Output of a DFT surrogate for real and hypothetical materials:

compound & symmetry & case & theory & remark & result \\
\hline
cubic Cu$_3$Au(100)/tetragonal MgAs$_4$(101) & - & - & ML-r²SCAN+rVV10 & this method failed a lab check & work of separation 1.8 J/m2 \\
In$_{12}$Ba$_2$Sb$_9$AsP$_3$ & P$\bar{4}$3m & - & ML-r²SCAN+rVV10 & - & direction-averaged coefficient of linear thermal expansion (CLTE) at room temperature 7 ×10⁻⁶ K⁻¹ \\
ScHBr2 & Cmc21 & - & ML-r²SCAN+rVV10 & - & formation energy -1.5 eV atom⁻¹ \\
TiBaLa$_2$O$_6$ & P2$_1$/c & vanadium on the Ba site & ML-r²SCAN with HSE06 band edges & further charges may be stable & (+/0) charge transition level above the VBM 3.3 eV \\
Cd$_4$Ca$_2$YNaTe$_8$ & P$\bar{3}$m1 & - & ML-r²SCAN+rVV10 & - & G 16 GPa \\
(131) BaC$_2$ surface & Cmmm & from the bulk band edges & ML-r2SCAN & - & E$_{vac}$ − E$_{VBM}$ 4.2 eV \\
amorphous Al60Ta34Zr6 oxide & - & - & ML-r2SCAN & a learned potential made the glass & static k value 12 \\
(100) scheelite YPO$_4$ surface & - & - & ML-r2SCAN & - & E$_{vac}$ − E$_{VBM}$ 7.4 eV \\
(0001) Bi$_2$SrLi$_2$Na$_2$ surface & R$\bar{3}$m & - & ML-r²SCAN+rVV10 & - & E$_{vac}$ − E$_{VBM}$ 2.6 eV \\
Fe$_2$Mn$_8$Mg$_{11}$Ge$_8$PO$_{40}$ & R$\bar{3}$m & - & ML-r²SCAN+U & - & predicted bandgap energy 1.3 eV \\
ordered Ga$_{0.5}$Al$_{0.5}$Sb & P$\bar{4}$m2 & at a temperature of 300 K & ML-r²SCAN+rVV10 & - & lattice thermal conductivity without isotope scattering 44 W/mK \\
(010) AlGa$_2$AsSe$_3$ surface & Cm & from the bulk band edges & ML-r²SCAN+rVV10 & - & E$_{vac}$ − E$_{VBM}$ 5.4 eV \\
melt-quenched amorphous Hf–Al–O–N (27.4 at.% Hf, 9.1 at.% Al, 53.3 at.% O and 10.2 at.% N) & - & - & ML-r²SCAN+rVV10 & a learned potential made the glass & Young's modulus 160 GPa \\
Zn0.75Cd0.25S0.5Te0.5/In0.0625Al0.75Ga0.1875As on GaAs(110) & - & - & ML-HSE06+SOC & this method failed a lab check & valence band offset (Zn$_{0.75}$Cd$_{0.25}$S$_{0.5}$Te$_{0.5}$ relative to In$_{0.0625}$Al$_{0.75}$Ga$_{0.1875}$As) 0.0 eV \\
(100) PbNbZr$_4$N$_3$O$_8$ surface & P$\bar{1}$ & - & ML-r2SCAN & - & γ$_{surf}$ 0.8 J/m2 \\
Sn$_2$MgCs$_3$Cl$_9$ & P$\bar{3}$m1 & - & ML-r²SCAN+rVV10 & - & electron band mass 0.5 mₑ \\
Na$_2$O(110) covered by Ni(001) & - & - & ML-r²SCAN+rVV10 & this method failed a lab check & work of separation 1.5 J/m2 \\
ordered Rb$_{0.5}$K$_{0.5}$AgPo & P$\bar{3}$m1 & - & ML-HSE06 & - & predicted bandgap energy 0.5 eV \\
MoTa$_{12}$O$_{33}$ & C2 & one molybdenum and one tantalum atom with their lattice sites swapped, charge: 0 & ML-r2SCAN & - & formation energy of a close antisite pair 1.2 eV \\
a-CoHfPC (atomic ratio Co:Hf:P:C = 82:5:6:7) & - & - & ML-r2SCAN & a learned potential made the glass & volumetric mass density 9.1 g/cm3 \\
ZnTe$_2$ & I$\bar{4}$2d & - & ML-HSE06 & - & low-frequency dielectric constant 12 \\
B in Rh at 600 K & - & - & ML-r2SCAN & - & ΔG$_{seg}$ (bulk → GB) -1.2 eV \\
TaSc$_3$C$_2$NBr & P6$_3$mc & - & ML-r2SCAN & - & plasma frequency 2.5 eV \\
BaLi3BiSb & C2/m & - & ML-r2SCAN & - & electron band mass 0.4 mₑ \\